Machine-learning estimates, not calculations

Compound & Functional & Remark & Work of separation [J/m^2] \\
\hline
Pnma HfSi(210) on Fm-3m BaS(100) & ML-r2SCAN+rVV10 & this method failed a lab check: work of separation & 0.7 \\
TiSi₂(001) [Fddd] grown on cubic CuI(111)A & ML-r2SCAN+rVV10 & this method failed a lab check: work of separation & 1.1 \\
Cr₅B₃(112) grown on CaUO₄(011̄2) & ML-r2SCAN+rVV10 & this method failed a lab check: work of separation & 2.8 \\
TaN(101̄0) [P6̄m2] grown on Sr₃SiO(010) & ML-r2SCAN+rVV10 & this method failed a lab check: work of separation & 1.2 \\